Machine-learning estimates, not calculations

ML-estimated r²SCAN+rVV10 gives a RbIO<sub>3</sub> (11-20)/CdTe (110) stack an interfacial work of separation of 0.5 J/m^2.
ML-estimated r²SCAN+rVV10 predicts that Fdd2 PtF4(010) on P63/mmc WS2(0001) has an interfacial work of separation of 0.5 J/m^2.
ML-estimated r²SCAN+rVV10 predicts that an Er (10-11)/KLaTe<sub>2</sub> (10-14) stack (remark: this method failed a lab check: work of separation) has an interfacial work of separation of 1.09 J/m^2.
ML-estimated r²SCAN+rVV10 gives a Ni<sub>2</sub>B (110)/BaSnO<sub>3</sub> (100) stack (remark: this method failed a lab check: work of separation) an interfacial work of separation of 2.18 J/m^2.
ML-estimated r²SCAN+rVV10 gives a MgAu (111)/YB<sub>4</sub> (100) stack an interfacial work of separation of 2.2 J/m^2.
ML-estimated r²SCAN+rVV10 gives a hexagonal Si<sub>3</sub>N<sub>4</sub> (0001)/Ba<sub>2</sub>NF (0001) stack an interfacial work of separation of 2 J/m^2.
ML-estimated r²SCAN+rVV10 predicts that a Fe (110)/AgInSe<sub>2</sub> (103) stack (remark: this method failed a lab check: work of separation) has an interfacial work of separation of 2.11 J/m^2.
ML-estimated r²SCAN+rVV10 gives Fd-3m TiW(100) [bcc (100)] on Fm-3m PbTe(110) (remark: this method failed a lab check: work of separation) an interfacial work of separation of 1.84 J/m^2.